compound	symmetry	case	functional	remark	result
trigonal MoSe₂Te₂W	P3̄m1	-	ML-r2SCAN+rVV10	-	predicted VBM–CBM gap 0.72 eV
PbHfGe2O7	C2	(001) surface, from the bulk band edges	ML-r2SCAN	-	ionization energy 7.31 eV
monoclinic Al₂Ge₂O₇	P2/m	-	ML-r2SCAN	-	predicted VBM–CBM gap 3.92 eV
Im3̄m Mo (110) on an I4/mmm Bi₂O₂Se (101) substrate	-	-	ML-r2SCAN+rVV10 with HSE06 band edges	this method failed a lab check	Φ_Bn -0.64 eV
orthorhombic SbSeSi₄Zr₃	Amm2	Zr vacancy diffusion, path: the easiest	ML-r2SCAN+rVV10 on a learned potential's paths	-	diffusion barrier 2.80 eV
hexagonal CuInSm	P6̄2m	-	ML-r2SCAN	-	electrical resistivity at 300 K 40.0 μΩ-cm
interface between VRh and N-terminated diamond (001)	-	-	ML-r2SCAN with HSE06 band edges	this method failed a lab check	Φ_Bn 3.33 eV
In0.125Al0.1875Ga0.6875As/In0.5Al0.375Ga0.125P on Ge(110)	-	-	ML-HSE06 with spin–orbit coupling	this method failed a lab check	band offset CBM(In₀.₅Al₀.₃₇₅Ga₀.₁₂₅P) − CBM(In₀.₁₂₅Al₀.₁₈₇₅Ga₀.₆₈₇₅As) 0.12 eV
triclinic B₃S₆Sb	P1̄	V_B defect	ML-HSE06	further charges may be stable	E(−1/0) - E_VBM 1.05 eV
P6̄2m Pt₂Ge (112̄1) on an Ia3̄ Gd₂O₃ (110) substrate	-	-	ML-r2SCAN+rVV10 with HSE06 band edges	this method failed a lab check; 4f levels left out	Φ_Bn 2.54 eV
amorphous B64Ca14Al12Si10 oxide	-	-	ML-r2SCAN with HSE06's shift	a learned potential made the glass; this method failed a lab check	predicted band gap energy by the Tauc method 7.22 eV
trigonal Al₄CuNNb₃Ti₃	P31m	(101̄3) slab	ML-r2SCAN	-	r²SCAN adsorption energy of C 0.80 eV
tetragonal AuBaSrZn₂	P4/nmm	-	ML-r2SCAN	-	ħω_p 3.58 eV
La2AgBi4Zn3	P-4m2	-	ML-r2SCAN	-	predicted VBM–CBM gap 0.00 eV
SnON	C2/m	(001) surface, from the bulk band edges	ML-r2SCAN	-	ionization energy 5.02 eV
tetragonal Hf₂Sb₃Se	P4mm	-	ML-r2SCAN+rVV10	-	formation energy per atom -0.66 eV atom⁻¹
Mg2Sn2Ge6Se13	C2221	-	ML-DD-r2SCANH with spin-orbit coupling	-	predicted VBM–CBM gap 1.56 eV
Fm3̄m Au (110) on top of Cmc2₁ Ca₃Ti₂O₇ (100), fit 2	-	-	ML-r2SCAN+rVV10	this method failed a lab check	work of separation (WoS) 0.99 J/m²
monoclinic AsCeO₃	P2₁/c	-	ML-r2SCAN+U	-	predicted VBM–CBM gap 1.72 eV
trigonal Cu₉K	P3̄	(0001) slab	ML-PBEsol	-	work function Φ 2.21 eV
rhombohedral LaSe₅Sn₃Tl	R3m	V_Tl defect	ML-DD-RSH-CAM	further charges may be stable	E(−1/0) - E_VBM 0.00 eV
Ni on H-terminated diamond(111)	-	-	ML-r2SCAN	-	interface energy per unit area 1.41 J/m²
amorphous Zr53Pb47 oxide	-	-	ML-r2SCAN	a learned potential made the glass	static k value 22.6
1L-arsenene/Cu (100) interface	-	-	ML-r2SCAN+rVV10 with HSE06 band edges	this method failed a lab check	Φ_Bn 0.70 eV
cubic Al₂ScY	Fm3̄m	V_Sc× defect, Sc-rich	ML-r2SCAN	-	formation energy 1.50 eV
InₓGa₁₋ₓAs (x = 0.75)/In₀.₉₃₇₅Al₀.₀₆₂₅As₀.₁₈₇₅P₀.₈₁₂₅ (substrate: GaAs(001))	-	-	ML-HSE06 with spin–orbit coupling	this method failed a lab check	band offset CBM(In₀.₉₃₇₅Al₀.₀₆₂₅As₀.₁₈₇₅P₀.₈₁₂₅) − CBM(In₀.₇₅Ga₀.₂₅As) 0.40 eV
orthorhombic Nb₃Sc₆W₁₃Y₃	Amm2	-	ML-r2SCAN	-	predicted VBM–CBM gap 0.00 eV
monoclinic H₄NaO₈PS	P2₁	(101) slab, from the bulk band edges	ML-r2SCAN+rVV10	-	ionization energy 8.03 eV
monoclinic HfLi₂MgS₄	C2/m	temperature: 300	ML-r2SCAN+rVV10	-	isotope-pure κ_ph at T = 300 K, averaged over directions (BTE, r2SCAN) 3.06 W/m·K
tetragonal Au₂HgZn₂	I4/mmm	-	ML-r2SCAN	-	ħω_p 8.08 eV
trigonal In₃Pd₂	P3̄m1	(011̄3) slab	ML-r2SCAN	-	specific surface energy 0.95 J/m²
triclinic Nb₂O₁₅P₄	P1̄	-	ML-r2SCAN	-	high-frequency dielectric constant ε_∞ (r2SCAN) 3.07